Estimates from a network trained on simulations for known or invented materials (not calculations).

an ML model of an optimally tuned hybrid with spin-orbit coupling run on Bi6TeO12 in C2/m finished: predicted electronic band gap = 3.57 eV
ML-HSE06 run on Li5SmH3IO5 in C2 (remark: 4f levels left out) finished: predicted electronic band gap = 5.13 eV
ML-HSE06 run on RbK2PaF8 in R-3m finished: predicted electronic band gap = 6.68 eV
ML-HSE06 run on IrO(NO3)2 in Cmcm finished: predicted electronic band gap = 0.31 eV
ML-HSE06 run on ScIn3Mo2O12 in R3m finished: predicted electronic band gap = 4.36 eV
ML-HSE06 run on Mg5Ni2O7 in Cmc21 finished: predicted electronic band gap = 4.78 eV
ML-HSE06 run on Zn14Fe2Ru7Pt21Rh3 in P21/m finished: predicted electronic band gap = 0.00 eV
ML-HSE06 run on Sn2CaI6 in R-3 finished: predicted electronic band gap = 2.96 eV
ML-GW (G₀W₀@HSE06) run on Cu2BaSiTe4 in I-42m finished: predicted electronic band gap = 1.26 eV
ML-HSE06 run on K5InCl8 in Cmmm finished: predicted electronic band gap = 5.16 eV
an ML model of an optimally tuned hybrid with spin-orbit coupling run on ordered Al1.5Ga1.5NiTe1.5Se2.5 in P-1 finished: predicted electronic band gap = 1.38 eV
ML-HSE06 run on S15H21Br3 in R3 finished: predicted electronic band gap = 4.47 eV
ML-HSE06 run on C18H4Cl4P4S4 in P-1 finished: predicted electronic band gap = 2.78 eV
ML-HSE06 run on strontium fluorotitanate in Fm-3m finished: predicted electronic band gap = 7.26 eV
ML-HSE06 run on P3Se4 in C2 finished: predicted electronic band gap = 1.97 eV
ML-G0W0 with spin-orbit coupling run on ordered Mg0.25Zn0.5625Hg0.1875Co3As in P-1 finished: predicted electronic band gap = 0.44 eV
ML-HSE06 run on ordered K0.5Na0.5SrP in P1 finished: predicted electronic band gap = 1.87 eV
ML-HSE06 run on thallium monochloride in Pnma finished: predicted electronic band gap = 3.16 eV
ML-HSE06 run on Ag2P3S in Pm finished: predicted electronic band gap = 0.91 eV
ML-HSE06 run on Cu2BeO4 in Pnma finished: predicted electronic band gap = 1.68 eV
ML-HSE06 run on SbOF3 in Immm finished: predicted electronic band gap = 4.10 eV
ML-HSE06 run on PtGeO in P2_13 finished: predicted electronic band gap = 1.28 eV
ML-HSE06 run on Mg7Sn2Bi2 in Fd-3m finished: predicted electronic band gap = 0.05 eV
ML-HSE06 run on Cs5AgO2Te in P4/mmm finished: predicted electronic band gap = 2.23 eV